Estimates, from a fitted model

# ML-estimated band-gap energy [eV]; ML-estimated thermal conductivity k [W/(m K)]; ML-estimated formation enthalpy per atom [eV per atom]
Na2CdGeSe4, 2.4 0.79 -0.83
CsErCdSe3, 2.5 0.83 -1.55
EuFe4Co3O12 (Im-3, #204), 1.1 6.1 -1.78
Bi2Se2.9S0.1, 0.50 0.84 -0.29
Zn0.2Be0.8SnSb2, 0.44 3.97 -0.04
Mg4Ga4SnSe12, 2.3 1.56 -0.98
BaRe0.5Mn0.5H9, 2.9 1.92 -0.21
Na2Sc2GeSe6, 1.8 1.26 -1.34
Sr0.97Cu0.03GaBO4, 4.5 2.66 -2.80
In6AsP5, 1.2 16.1 -0.35
Gd2In3FeS9, 1.4 0.99 -1.24
C39.96Si0.04H42, 4.8 5.5 0.06
Cd0.98Be0.02Te, 1.6 3.26 -0.49
CuGaS0.6Se1.4, 1.9 3.25 -0.62
Cu2.75Ag0.25SbS4, 0.9 2.00 -0.29
MnFe(BiO3)2, 1.6 2.08 -1.57
HPSn, 1.7 6.2 -0.04
Li0.6Se0.4, 2.2 2.59 -1.26
RbHS2O6F2, 7.7 1.04 -1.72
DyIn3S1.8Se4.2, 1.3 0.82 -1.06
NaSrGaPdS4, 1.8 1.23 -1.24
EuSe3Tl4, 0.9 0.65 -0.80
ZnW0.98Te0.02O4 (P2/c, #13), 3.8 3.15 -2.11
Mg2C2.94O0.06, 2.4 12.4 0.11
Sn0.82Al0.18O2, 4.1 22.8 -2.16
CeYS3, 1.4 1.28 -2.40
Ge0.13Mg0.87Se, 3.0 1.41 -1.32
Be3Sb0.02As1.98, 1.2 14.0 -0.27
Zn6O5Cl2, 3.6 5.0 -1.71
Mg2NI, 3.3 3.50 -1.02
Y(NaSe)3, 2.7 2.01 -1.60
TaPbS3, 0.44 1.11 -0.92